Surrogate-model predictions

| compound | case | functional | result |
|---|---|---|---|
| diamond-cubic germanium | Pt–Sb complex ($\mathrm{Pt_{Ge}}$–$\mathrm{Sb_{Ge}}$) | surrogate hybrid DFT (HSE06) | E$_{bind}$ for neutral defects (positive means attraction) 0.79 eV |
| ordered ferroelectric Hf$_{0.5}$Zr$_{0.5}$O$_{2}$ | Mn hopping between interstitial positions, doubly positive | ML-estimated DFT (r2SCAN) | migration barrier 2.18 eV |